Rough figures, taken from calculations and perturbed at random

zinc-blende GaAs in F-43m, complex of substitutional O on the As site and the Mg_Ga substitutional defect at nearest-neighbour separation
functional: approximate HSE06
transition level above valence band (-1/-2): 1.26 eV

HfZrO4 in Pc, Mg_Hf substitution paired with W substituting for Hf, an ordered alloy
functional: approximate HSE06
remark: the host may rearrange around Mg_Hf–W_Hf(+2); the host may rearrange around Mg_Hf(0)
charge-conserving binding energy for Mg_Hf(0) + W_Hf(+2) → Mg_Hf–W_Hf(+2): -0.08 eV

BN in F-43m, nearest-neighbor pair of a vacant nitrogen site and a C_B substitution
functional: approximate HSE06
remark: C_B–v_N(-2) can rearrange into a lower defect; the host may rearrange around C_B–v_N(-2); C_B–v_N can rearrange into a lower defect; v_N can rearrange into a lower defect
defect-pair binding energy for C_B(-1) + v_N(-1) → C_B–v_N(-2): 3.7 eV

w-AlN, yttrium at an aluminum site beside substitutional oxygen on the nitrogen sublattice
functional: approximate HSE06
energy released by the reaction O_N(+1) + Y_Al(0) → O_N–Y_Al(+1): 0.53 eV

α-Al2O3, Cl on O's site next to Hf on Al's site
functional: approximate HSE06
remark: Cl_O–Hf_Al(0) has rearranged away from the named sites; the host may rearrange around Cl_O–Hf_Al(0)
+1/0 transition level relative to the CBM (downward): 2.1 eV

HfSiO4 in I41/amd, complex of Al on the Si sublattice and a single Ti atom replacing Hf at nearest-neighbour separation
functional: approximate HSE06
distance of the -2/-3 level below the conduction band: 0.91 eV

ZnS in F-43m, Cl_int^+1, zinc-blende
functional: approximate r2SCAN
migration barrier (in all three dimensions): 0.57 eV

2H-WSe2, N on Se's site next to a vacancy of Se
functional: approximate HSE06
pair binding energy at total charge +1: 1.4 eV

tetragonal SrTiO3, vacancy of O next to a vacancy of Sr
functional: approximate HSE06
remark: sensitive to the host's soft mode; the perfect host can distort, which the reference lacks; the host may rearrange around v_O–v_Sr(+2)
energy of the +2/0 transition below the conduction band bottom: 2.63 eV

monoclinic ZrO2 in P21/c, Mg replacing a Zr atom paired with substitutional Sr on the Zr sublattice
functional: approximate HSE06
fixed-charge binding energy for Mg_Zr(-2) + Sr_Zr(-2) → Mg_Zr–Sr_Zr(-4): -0.09 eV

Si3N4, diffusing Ge interstitials in charge state +2, β-phase
functional: approximate r2SCAN
activation energy for migration (along [0 0 1]): 0.66 eV

zinc-blende BAs, Si on As's site next to interstitial H
functional: approximate HSE06
binding energy for Si_As(-1) + H_i(-1) → Si_As–H_i(-2): -0.32 eV

crystalline InGaZnO4, with Ga and Zn ordered in rows, Na interstitial with charge +1
functional: approximate r2SCAN
migration barrier (along [0 1 0]): 0.47 eV

low quartz (SiO2), nearest-neighbour configuration of As at a site normally held by Si and one Zr atom in place of a host Si atom
functional: approximate HSE06
remark: the host may rearrange around As_Si–Zr_Si(-1)
ε(+1/-1) above the valence band maximum: 4.17 eV

alpha-GaN, F on N's site next to F on N's site
functional: approximate HSE06
binding energy (positive if they attract) (F_N(0) + F_N(+2) → F_N–F_N(+2)): 0.93 eV

β-Ga2O3 in C2/m, germanium atom occupying a gallium site next to a hydrogen interstitial
functional: approximate HSE06
binding energy of the pair in charge state 0: 1.08 eV